These calculated values have been blurred a little, so none is exact

crystal, system, functional, transition level above valence band (+3/+2) [eV]
monoclinic ZrO2, Ga-C pair (GaZr–CO), approximate DFT-HSE06, 3.64